Crystal; Symmetry; Method; Remark; Highest optical phonon frequency at Γ [cm-1]
Rb6Ge2O7; P21/c; ML-r²SCAN; without LO-TO splitting; 774